Estimates, from a fitted model

# ML-estimated thermal conductivity [W/(m K)]; ML-estimated energy of formation [eV per atom]; ML-estimated bulk modulus B [GPa]; ML-estimated shear modulus [GPa]
KLu7Te11 (Cmce) 1.2, -1.48, 37.2, 19.8
Cs2Cd0.6Hg5.4S7 0.46, -0.57, 36.8, 13.7
Zr4SnO8 2.8, -3.41, 152, 69
InSiS3 (P-3) 1.6, -0.77, 35.7, 18.7
Ca0.8Sr0.2F2 (Fm-3m) 4.5, -4.24, 79, 39.9
SnAsTe3 0.60, -0.15, 34.5, 15.8
KCaF3 4.4, -3.74, 50, 28.1
Zr2P2S 8, -1.56, 118, 60
Mg2Ge0.1Si0.9 4.7, -0.24, 55, 47.6
EuRbSe2 1.7, -1.81, 36.5, 17.1
Sm3Fe5O12 4.8, -2.56, 157, 70
Ba3AlSb3 0.8, -1.05, 30.4, 17.8
TlCsTe2 0.45, -0.66, 15.7, 8.9
AgGa5S8 1.9, -0.85, 48.5, 23.4
Sr3Ga0.96Ho0.04Sb3 1.0, -0.97, 37.0, 21.3
BaAs2O6 4.9, -2.03, 91, 46.9
Li0.6InSe2Ag0.4 1.1, -0.75, 38.3, 14.8
MgNbIr 17, -0.41, 173, 53
F4SnTl2 0.65, -2.03, 18.3, 9.4
GaGeTe3 1.0, -0.27, 35.1, 15.9
BeN 36, -0.91, 164, 161
SrMg(CO3)2 3.1, -2.43, 83, 40.4
KZnBiTe3 0.53, -0.56, 19.0, 11.6
Dy4Sn2Ge4P2O21 1.5, -2.68, 110, 44.3